Within ML-r²SCAN+rVV10, Nb(110) on TaN-ended TaN(0001) (ε-TaN structure) (remark: this method failed a lab check) is found to have a W_sep of 4.5 J/m2. Ir(001) on Si2N2O(110) (sinoite structure) was studied in ML-r²SCAN+rVV10 (remark: this method failed a lab check), where its W_sep equals 2.5 J/m2. a RuAl (110)/caesium chloride-type RuSi (110) stack was studied in ML-r²SCAN+rVV10 (remark: this method failed a lab check), where its W_sep equals 4.2 J/m2. La(111) on AlF3(11−20) (rhombohedral trifluoride structure) was studied in ML-r²SCAN+rVV10 (remark: this method failed a lab check), where its W_sep equals 1.0 J/m2. a Pb (111)/rock salt-type NbC (001) stack was studied in ML-r²SCAN+rVV10 (remark: this method failed a lab check), where its W_sep equals 1.0 J/m2. Within ML-r²SCAN+rVV10, a Cr (110)/Sr-terminated orthorhombic perovskite-type SrHfO₃ (101) stack (remark: this method failed a lab check) is found to have a W_sep of 1.3 J/m2. Within ML-r²SCAN+rVV10, an Ag (111)/ruthenium diboride-type OsB₂ (210) stack (remark: this method failed a lab check) is found to have a W_sep of 2.3 J/m2. an Au (001)/FeB-type ZrSi (210) stack was studied in ML-r²SCAN+rVV10 (remark: this method failed a lab check), where its W_sep equals 2.8 J/m2. Within ML-r²SCAN+rVV10, an AgMg (110)/scheelite-type SrMoO₄ (112) stack (remark: this method failed a lab check) is found to have a W_sep of 0.8 J/m2. Within ML-r²SCAN+rVV10, a Cd (0001)/rutile-type RuO₂ (110) stack (remark: this method failed a lab check) is found to have a W_sep of 1.5 J/m2. a TiAl (101)/C40-type TaSi₂ (11−21) stack was studied in ML-r²SCAN+rVV10 (remark: this method failed a lab check), where its W_sep equals 3.6 J/m2. a Bi (0001)/rock salt-type CaO (001) stack was studied in ML-r²SCAN+rVV10 (remark: this method failed a lab check), where its W_sep equals 0.3 J/m2. an Ag (001)/zircon-type ScPO₄ (100) stack was studied in ML-r²SCAN+rVV10 (remark: this method failed a lab check), where its W_sep equals 0.6 J/m2. Within ML-r²SCAN+rVV10, a CuAu (101)/S-terminated 211 MAX-type Ti₂SC (0001) stack (remark: this method failed a lab check) is found to have a W_sep of 1.6 J/m2. Within ML-r²SCAN+rVV10, K(110) on Li3PO4(110) (lithiophosphate structure) (remark: this method failed a lab check) is found to have a W_sep of 0.2 J/m2. a TiN (001)/wolframite-type ZnWO₄ (010) stack was studied in ML-r²SCAN+rVV10 (remark: this method failed a lab check), where its W_sep equals 1.1 J/m2. an Ir (001)/rock salt-type NbC (001) stack was studied in ML-r²SCAN+rVV10 (remark: this method failed a lab check), where its W_sep equals 4.0 J/m2. Fe(110) on W2C(101) (ζ-Fe2N structure) was studied in ML-r²SCAN+rVV10 (remark: this method failed a lab check), where its W_sep equals 4.4 J/m2. Within ML-r²SCAN+rVV10, a Sb (0001)/B-terminated CuAl2-type W₂B (001) stack (remark: this method failed a lab check) is found to have a W_sep of 1.1 J/m2. Within ML-r²SCAN+rVV10, a Pt₃Sn (111)/Ga-terminated 211 MAX-type Ti₂GaC (0001) stack (remark: this method failed a lab check) is found to have a W_sep of 3.2 J/m2. Within ML-r²SCAN+rVV10, a Pt (111)/wurtzite-type ZnO (10−10) stack (remark: this method failed a lab check) is found to have a W_sep of 1.7 J/m2. a Ca (001)/rock salt-type ZrN (001) stack was studied in ML-r²SCAN+rVV10 (remark: this method failed a lab check), where its W_sep equals 1.2 J/m2. Within ML-r²SCAN+rVV10, Sb(0001) on Sc2Si2O7(111) (thortveitite structure) (remark: this method failed a lab check) is found to have a W_sep of 0.3 J/m2. Within ML-r²SCAN+rVV10, a V (110)/cubic perovskite-type SrVO₃ (110) stack (remark: this method failed a lab check) is found to have a W_sep of 3.3 J/m2.